Machine-learning estimates for possibly hypothetical materials (not simulated directly):

amorphous Ta₁₉.₇Ca₉.₅Y₄.₈O₆₆ was studied in ML-r²SCAN+rVV10 (remark: a learned potential made the glass), where its mass density equals 6.6 g/cm³.

Within an ML model of a learned potential, amorphous Ge32S54Se14 is found to have a mass density of 2.7 g/cm³.

N on Se's site in Cu3PSe2S2 (Pmn21) was studied in an ML model of the study of a defect (r²SCAN, against HSE06's band edges) (remark: further charges may be stable), where its energy of formation of the defect with the Fermi energy at the gap centre, in the growth limit that favours it equals 1.8 eV.

Within ML-HSE06 hybrid DFT, a hafnium substitutional on calcium (Hf_Ca) in CaLaNaTe₃ (P2₁/m, monoclinic) (remark: further charges may be stable) is found to have a (+1/0) CTL above the VBM of 1.7 eV.